{"compound": "amorphous Ge17Sb12Te48Se23", "method": "ML-r2SCAN+D3", "remark": "a learned potential made the glass", "estimated gap without tail states [eV]": 1.12}
{"compound": "BeLi2S4Si(001) surface", "space_group": "I-42m", "system": "from the bulk band edges", "method": "ML-HSE06", "ionization energy [eV]": 5.20}
{"compound": "Sn88Zn6As6 glass (at.%)", "method": "ML-r²SCAN", "remark": "a learned potential made the glass", "static dielectric constant": 26.1}
{"compound": "Ga0.625In0.375As–InP0.5As0.5 heterointerface, (001) orientation, at the in-plane lattice constant of GaAs0.1875P0.8125", "method": "ML-HSE06 + spin-orbit coupling", "remark": "this method failed a lab check", "electron barrier from the first layer into the second [eV]": -0.21}
{"compound": "(SiO2)0.83(Bi2O3)0.17 glass", "method": "ML-r2SCAN with HSE06's shift", "remark": "a learned potential made the glass; this method failed a lab check", "estimated Tauc gap [eV]": 4.57}
{"compound": "(HfO2)0.719(ZrO2)0.24(La2O3)0.042 glass", "method": "ML-r2SCAN+rVV10", "remark": "a learned potential made the glass", "density [g/cm³]": 8.30}
{"compound": "SrZrN2", "space_group": "P-6m2", "system": "(10-17) surface", "method": "ML-r²SCAN", "surface energy [J/m2]": 1.02}
{"compound": "β-Al0.75In0.5Ga0.75O3/β-Al0.25In0.5Ga1.25O3 on β-Ga2O3(−201)", "method": "an ML model of a dielectric-dependent hybrid + spin-orbit coupling", "remark": "this method failed a lab check", "electron barrier from the first layer into the second [eV]": -0.24}
{"compound": "Ca3Y2N4", "space_group": "P21/c", "method": "ML-r²SCAN", "electronic permittivity": 6.28}
{"compound": "a-HfO2 with a GaPb metal gate", "method": "ML-r²SCAN", "remark": "a learned potential made the glass", "unrelaxed work of separation [J/m²]": 0.35}
{"compound": "V3Nb on amorphous ZrO2", "method": "ML-r²SCAN", "remark": "a learned potential made the glass; this method failed a lab check", "effective work function [eV]": 3.91}
{"compound": "AuLaSeSnTe2", "space_group": "Cmcm", "method": "ML-r2SCAN+rVV10", "mean electron effective mass [m_e]": 0.37}
{"compound": "BaCa2Cd2O2Sb2", "space_group": "R-3m", "system": "V_O^0 center, O-rich growth conditions", "method": "ML-r²SCAN", "formation energy [eV]": 5.92}
{"compound": "PrPt2(111)/SrZnF4(101) interface", "method": "ML-r2SCAN+rVV10 with HSE06 band edges", "remark": "this method failed a lab check; 4f levels left out", "electron barrier [eV]": 0.96}
{"compound": "KSmS2(10-14)/Ba2ZnN2(001), fit 2", "method": "ML-r2SCAN+rVV10 with HSE06 band edges", "remark": "4f levels left out", "valence offset (film less substrate) [eV]": -1.22}
{"compound": "VTe2/1L BiOI contact", "method": "ML-r2SCAN+rVV10 with HSE06 band edges", "remark": "this method failed a lab check", "electron barrier [eV]": 0.05}
{"compound": "LaScO3(111) with a NiSb(0001) overlayer", "method": "ML-r2SCAN+rVV10", "remark": "this method failed a lab check", "work of separation [J/m²]": 1.75}
{"compound": "La5ScMg6 intermetallic", "space_group": "Cmmm", "system": "(100) surface plane", "method": "ML-r²SCAN", "surface energy [J/m2]": 0.85}
{"compound": "interface between Ti3Rh5 and CdTe(001)", "method": "ML-r2SCAN with HSE06 band edges", "remark": "this method failed a lab check", "electron barrier [eV]": 0.54}
{"compound": "MoO8Te3", "space_group": "C2/m", "method": "ML-HSE06", "estimated band gap [eV]": 2.13}
{"compound": "Tl(10-10)/1L HfSe2 contact", "method": "ML-r2SCAN+rVV10", "unrelaxed work of separation [J/m²]": 0.48}
{"compound": "Sr2Mg6Ag3", "space_group": "P-62m", "method": "ML-r²SCAN", "plasma frequency [eV]": 4.73}
{"compound": "HfTiTc2 intermetallic", "space_group": "Fm-3m", "method": "ML-r²SCAN", "shear modulus [GPa]": 72}
{"compound": "AgUO2(BO3)", "space_group": "Pbcm", "system": "at 300 K", "method": "ML-r²SCAN", "isotopically pure lattice thermal conductivity [W/(m K)]": 1.52}